Estimates for ideal, clean interfaces

1. FeAl3Si2(001) on ZnGa2Te4(100): ML-predicted r2SCAN+rVV10 (remark: this method failed a lab check: work of separation) work of separation (WoS) 1.2 J m-2
2. cubic CsPbBr3(100) on Pb2ZrTiO6(110) [perovskite (100)]: ML-predicted r2SCAN+rVV10 work of separation (WoS) 1.01 J m-2
3. Pm-3n Mo3Si(100) on I4/mcm TiSb2(110): ML-predicted r2SCAN+rVV10 work of separation (WoS) 2.97 J m-2
4. P-6m2 TaN(10-10) on I4/mcm Co2B(110): ML-predicted r2SCAN+rVV10 work of separation (WoS) 3.27 J m-2
5. ThN(111) on Si(111): ML-predicted r2SCAN+rVV10 (remark: this method failed a lab check: work of separation) work of separation (WoS) 3.16 J m-2
6. TiSi(110) on Tm2O2S(01-11): ML-predicted r2SCAN+rVV10 (remark: this method failed a lab check: work of separation) work of separation (WoS) 1.31 J m-2
7. Th(111) on BaPd(111): ML-predicted r2SCAN+rVV10 work of separation (WoS) 1.81 J m-2
8. I-42d CuGaSe2(101) on F-43m ZnSe(110): ML-predicted r2SCAN+rVV10 work of separation (WoS) 0.34 J m-2
9. Fd-3m Ti2C(110) on I-42d CuAlTe2(110): ML-predicted r2SCAN+rVV10 (remark: this method failed a lab check: work of separation) work of separation (WoS) 3.09 J m-2
10. Ni3C(10-14) on Rh(111): ML-predicted r2SCAN+rVV10 work of separation (WoS) 4.18 J m-2
11. Al(111)–LiCl(001) (rock salt structure) interface: ML-predicted r2SCAN+rVV10 (remark: this method failed a lab check: a work of adhesion's change between two substrates) interfacial cleavage energy 0.25 J m-2
12. Pd(110) on K2Pt(110): ML-predicted r2SCAN+rVV10 (remark: this method failed a lab check: work of separation) work of separation (WoS) 1.77 J m-2
13. Cr3Si(100) on IrGe4(10-11): ML-predicted r2SCAN+rVV10 work of separation (WoS) 3.23 J m-2
14. Na(110)–SrMoO4(112) (scheelite structure) interface: ML-predicted r2SCAN+rVV10 (remark: this method failed a lab check: a work of adhesion's change between two substrates) interfacial cleavage energy 0.66 J m-2
15. YGe(111) on PtTe2(0001): ML-predicted r2SCAN+rVV10 work of separation (WoS) 0.99 J m-2
16. La(111)–Si-terminated La2SiO5(010) (X1 oxyorthosilicate structure) interface: ML-predicted r2SCAN+rVV10 (remark: this method failed a lab check: a work of adhesion's change between two substrates) interfacial cleavage energy 1.14 J m-2